Surrogate-model predictions

- PrOCl(001) [P4/nmm]/PdSe2(001) [Pbca] interface: ML-estimated r2SCAN+rVV10 ideal work of separation (W_sep) 0.42 J/m^2
- Rh(001)–C49-structured ZrSi2(001) interface: ML-estimated r2SCAN+rVV10 (remark: this method has passed no lab check, and failed one on pairs that react) separation work 4.83 J/m^2
- Rh(111)–rock salt-structured ZrC(110) interface: ML-estimated r2SCAN+rVV10 (remark: this method has passed no lab check, and failed one on pairs that react) separation work 4.96 J/m^2
- V(100) [Im-3m]/PdCoO2(0001) [R-3m] interface: ML-estimated r2SCAN+rVV10 ideal work of separation (W_sep) 5.53 J/m^2
- TiB2(10-11) [P6/mmm]/Ir(111) [Fm-3m] interface: ML-estimated r2SCAN+rVV10 ideal work of separation (W_sep) 4.72 J/m^2
- Fm-3m Fe3Al(110) on Fm-3m ZrO2(110): ML-estimated r2SCAN+rVV10 (remark: this method failed a lab check: work of separation) ideal work of separation (W_sep) 1.82 J/m^2
- VB(111) [Cmcm]/Ti5Se4(110) [I4/m] interface: ML-estimated r2SCAN+rVV10 ideal work of separation (W_sep) 2.1 J/m^2
- I4/mmm HfH2(112) on P42/mnm MoO2(101): ML-estimated r2SCAN+rVV10 ideal work of separation (W_sep) 2.84 J/m^2
- Co(0001) [P6_3/mmc]/Zr(0001) [P6_3/mmc] interface: ML-estimated r2SCAN+rVV10 ideal work of separation (W_sep) 4.44 J/m^2
- Im-3m Fe(110) on Pnma Cr3C2(100): ML-estimated r2SCAN+rVV10 ideal work of separation (W_sep) 5.04 J/m^2
- P63/mmc Co(0001) on F-43m BAs(110): ML-estimated r2SCAN+rVV10 (remark: this method failed a lab check: work of separation) ideal work of separation (W_sep) 2.62 J/m^2
- KMgF3(110) [Pm-3m]/ScAlN2(010) [Pmc2_1] [wurtzite (10-10)] interface: ML-estimated r2SCAN+rVV10 ideal work of separation (W_sep) 1.21 J/m^2
- R-3 ZnTiO3(0001) on R-3c IrF3(0001): ML-estimated r2SCAN+rVV10 ideal work of separation (W_sep) 2.33 J/m^2
- GdScO3(100) [Pnma]/GaSe(0001) [P-6m2] interface: ML-estimated r2SCAN+rVV10 ideal work of separation (W_sep) 0.35 J/m^2
- I4/mcm Mo5Si3(101) on Fm-3m Pd(111): ML-estimated r2SCAN+rVV10 ideal work of separation (W_sep) 4.68 J/m^2
- NbIr(110) [P4/mmm]/ScAl3(110) [Pm-3m] interface: ML-estimated r2SCAN+rVV10 ideal work of separation (W_sep) 4.12 J/m^2
- I4/mmm Sr2TiO4(001) on Fm-3m RbF(100): ML-estimated r2SCAN+rVV10 ideal work of separation (W_sep) 0.96 J/m^2
- P4/mmm CoPt(101) on Im-3m V(110): ML-estimated r2SCAN+rVV10 ideal work of separation (W_sep) 5.33 J/m^2
- PtGe2(110) [Pnnm]/Bi2OS2(001) [P4/nmm] interface: ML-estimated r2SCAN+rVV10 (remark: this method failed a lab check: work of separation) ideal work of separation (W_sep) 0.42 J/m^2
- IrO2(100) [P4_2/mnm]/LaGaO3(001) [Pnma] interface: ML-estimated r2SCAN+rVV10 (remark: this method failed a lab check: work of separation) ideal work of separation (W_sep) 3.11 J/m^2
- As(0001) [R-3m]/PbCl2(001) [Pnma] interface: ML-estimated r2SCAN+rVV10 (remark: this method failed a lab check: work of separation) ideal work of separation (W_sep) 0.26 J/m^2
- LaSn3(100) [Pm-3m]/YSF(0001) [P6_3/mmc] interface: ML-estimated r2SCAN+rVV10 (remark: this method failed a lab check: work of separation) ideal work of separation (W_sep) 0.92 J/m^2
- AlTi4N3(0001) [P6_3/mmc]/Ar(100) [Fm-3m] interface: ML-estimated r2SCAN+rVV10 (remark: this method failed a lab check: work of separation) ideal work of separation (W_sep) 0.18 J/m^2
- Na(110)–tugarinovite-structured MoO2(−101) interface: ML-estimated r2SCAN+rVV10 (remark: this method has passed no lab check, and failed one on pairs that react) separation work 1.38 J/m^2
- MoSi2(001) [I4/mmm]/BaPd(010) [Cmcm] interface: ML-estimated r2SCAN+rVV10 ideal work of separation (W_sep) 1.6 J/m^2
- Cu2GeSe3(010) [Cc]/CaSnO3(100) [Pnma] interface: ML-estimated r2SCAN+rVV10 ideal work of separation (W_sep) 1.23 J/m^2
- TiNiSn(110) [F-43m]/SrS2(112) [I4/mcm] interface: ML-estimated r2SCAN+rVV10 ideal work of separation (W_sep) 2.28 J/m^2
- PtSb(10-10) [P6_3/mmc]/InGaO3(0001) [P6_3/mmc] interface: ML-estimated r2SCAN+rVV10 (remark: this method failed a lab check: work of separation) ideal work of separation (W_sep) 0.79 J/m^2
- ZrMo2(111) [Fd-3m]/Ir(100) [Fm-3m] interface: ML-estimated r2SCAN+rVV10 ideal work of separation (W_sep) 6.57 J/m^2
- Pb2ZrTiO6(110) [I4mm] [perovskite (100)]/Cu2CdGeSe4(001) [I-42m] interface: ML-estimated r2SCAN+rVV10 ideal work of separation (W_sep) 0.82 J/m^2
- Ni3Sn4(100) [C2/m]/Cu(111) [Fm-3m] interface: ML-estimated r2SCAN+rVV10 ideal work of separation (W_sep) 2.59 J/m^2
- ZnGa2O4(100) [Fd-3m]/ZrCoBi(100) [F-43m] interface: ML-estimated r2SCAN+rVV10 ideal work of separation (W_sep) 2.36 J/m^2